Predictions of a model fitted to DFT for known or invented materials.

ML-r²SCAN shifted to the HSE06 gap gives KUVO6 (P21/c) an ideal solar cell efficiency η (thickness L = 0.5 μm, direct absorption) of 0.1 %.
ML-r²SCAN+rVV10 shifted to the HSE06 gap predicts that InS₅Sr₂Y (Cmc2₁, No. 36) has an ideal solar cell efficiency η (thickness L = 0.5 μm, direct absorption) of 5.0 %.